monoclinic BaBiBTe3S in #11 (carriers: both) was studied in ML-HSE06 with spin-orbit coupling where it matters, averaged at 300 K, over all directions, where its HSE06 mean hole effective mass mh* equals 0.41 m_e. rhombohedral Al7Ge4As3O26 in #160 was studied in ML-HSE06, where its static dielectric constant ε0 equals 9.0. The (10-10) surface of Ti2CuFe7Te16 in P-6m2 was studied in ML-r2SCAN+rVV10, where its surface energy σ equals 0.37 J/m². P-6m2 WN(0001)/P4/mbm KAlF4(102) was studied in ML-r2SCAN+rVV10 with HSE06 band edges (remark: this method failed a lab check), where its electron barrier height equals 3.11 eV. the (201) monoclinic Ca4MgN surface in #12 was studied in ML-r2SCAN, where its surface energy σ equals 0.55 J/m². Within ML-HSE06 with spin–orbit coupling, the AlSb0.625P0.375–AlSb0.3125As0.6875 heterointerface (substrate: InAs0.375P0.625(001)) (remark: this method failed a lab check) is found to have an Ev(AlP0.375Sb0.625) - Ev(AlAs0.6875Sb0.3125) of 0.08 eV. Cs2KAlF6 in Fm-3m was studied in ML-r2SCAN, where its formation energy from the elements equals -3.46 eV/atom. the (001) orthorhombic FrCuH3 surface in #20 (from the bulk band edges) was studied in ML-HSE06, where its VBM depth below vacuum equals 4.32 eV.